Task: estimate the ML-HSE06 hybrid DFT result for Be2(GdO3)F in R-3c.
Answer: electronic permittivity 2.97

Q: What does ML-HSE06 + spin-orbit coupling give for InAs0.3125P0.6875/InP on In0.4375Ga0.5625As(001) (remark: this method failed a lab check)?
A: The hole barrier from the first layer into the second is 0.23 eV.